Q: What does ML-r2SCAN+rVV10 give for aluminum(001) on a carbon(110) (diamond type) substrate (remark: this method failed a lab check)?
A: The work of separation is 4.03 J/m².

Task: estimate the ML-r2SCAN+rVV10 result for Sn<sub>2</sub>Cu<sub>5</sub>Zn<sub>2</sub>Se<sub>9</sub> in P-4m2.
Answer: modulus of rigidity 24.3 GPa

Task: estimate the ML-r2SCAN, quasi-harmonic to first order result for Pt<sub>4</sub>Rh<sub>4</sub>Sb in I4/mmm.
Answer: α<sub>V</sub>/3 at 300 K (r2SCAN) 9.7 ×10⁻⁶ K⁻¹

Task: estimate the ML-r2SCAN result for amorphous Sn68As32 oxide (remark: a learned potential made the glass).
Answer: static k value 12.8

Q: What does ML-r2SCAN+rVV10 give for Sr<sub>4</sub>TmO<sub>10</sub>B<sub>3</sub> in Cm?
A: The m<sub>h</sub> is 3.6 m_e.

Task: estimate the ML-r2SCAN+U result for FeMgO<sub>2</sub> in P1.
Answer: electron effective mass m* 0.48 m_e

Task: estimate the ML model of the study of a defect (r2SCAN, against HSE06's band edges) result for Cl on S's site in CuBe2GaS4 in I-42m (remark: further charges may be stable).
Answer: mid-gap defect formation energy in the most favourable chemical-potential limit 1.50 eV

Task: estimate the ML-r2SCAN result for the (010) face of Sc<sub>5</sub>Si<sub>2</sub>Bi<sub>2</sub> in Cmce.
Answer: work function 4.27 eV

Task: estimate the ML-r2SCAN result for Ti at infinite dilution in body-centered cubic tantalum.
Answer: solution energy referenced to the solute's elemental chemical potential 0.30 eV

Q: What does ML-r2SCAN give for the S–Sr antisite pair in FeSrOS in P2<sub>1</sub>/m (charge: 0)?
A: The formation energy of a close antisite pair is 6.32 eV.

Task: estimate the ML-r2SCAN result for the (211) face of CuCs<sub>3</sub>Br<sub>5</sub> in Ibam.
Answer: γ<sub>surf</sub> 0.14 J/m²

Q: What does ML-r2SCAN+rVV10 give for amorphous Zn58Y21Ba14Al7 oxide (remark: a learned potential made the glass)?
A: The density (d) is 5.28 g/cc.

Task: estimate the ML-HSEsol result for Hf<sub>2</sub>PbBaSe<sub>2</sub>O<sub>4</sub> in Pmn2<sub>1</sub>.
Answer: static relative permittivity 38.3

Q: What does ML-r2SCAN give for the Al–Sn antisite pair in SnAlY in I4<sub>1</sub>md (charge: 0)?
A: The formation energy of a close antisite pair is 0.41 eV.

Task: estimate the ML-r2SCAN result for GaPd2Cu5 in P4/ncc.
Answer: plasma frequency ω<sub>p</sub> 5.74 eV

Task: estimate the ML-r2SCAN+rVV10 with HSE06 band edges result for titanium nitride (100)/1L gallium selenide (remark: this method failed a lab check).
Answer: electron injection barrier 0.26 eV